{"formula": "P-31m CaSb2O6(10-12) on Cmcm La3TaO7(001)", "xc": "ML-r²SCAN+rVV10 with HSE06 band edges", "valence offset (film less substrate) [eV]": -1.46}
{"formula": "tetragonal GeO2(110) on top of TiO2(100) (P42/mnm)", "xc": "ML-r²SCAN+rVV10 with HSE06 band edges", "valence offset (film less substrate) [eV]": -0.20}
{"formula": "BaPdS2(010) on top of LiNbO3(11-20)", "xc": "ML-r²SCAN+rVV10 with HSE06 band edges", "valence offset (film less substrate) [eV]": 3.25}
{"formula": "YOF(01-12) on top of AgGaSe2(101)", "xc": "ML-r²SCAN+rVV10 with HSE06 band edges", "valence offset (film less substrate) [eV]": -2.58}
{"formula": "Sr2Ge(100) on top of hexagonal MoTe2(0001)", "xc": "ML-r²SCAN+rVV10 with HSE06 band edges", "valence offset (film less substrate) [eV]": 0.88}
{"formula": "MgAl2O4(111) on top of Rb2PtS2(001)", "xc": "ML-r²SCAN+rVV10 with HSE06 band edges", "valence offset (film less substrate) [eV]": -1.42}
{"formula": "GeSe(100) on top of ZrMo2O8(001)", "xc": "ML-r²SCAN+rVV10 with HSE06 band edges", "valence offset (film less substrate) [eV]": 3.76}
{"formula": "KMgF3(100) on top of cubic La2O3(110)", "xc": "ML-r²SCAN+rVV10 with HSE06 band edges", "valence offset (film less substrate) [eV]": -3.37}